Formula, Theory, Unrelaxed work of separation [J/m²]
1L-GaS supported on Y (0001), ML-r²SCAN+rVV10, 5.50